Estimates, from a fitted model

For each compound: ML-estimated refractive index; ML-estimated bulk modulus [GPa]
Al0.77Ga0.23N, 2.14 205
La0.1Pr1.9O3, 2.11 132
N2H8Te0.94Sn0.06Cl6, 1.80 11.4
Sr3Tl2(SiO4)3, 1.85 114
Ba0.75TiPd0.25S3, 2.87 45.6
CdSe8I4Sb6 (P-1), 3.66 22.3
Cu4I6Se, 2.65 22.9
RbGdS2O8, 1.61 49.5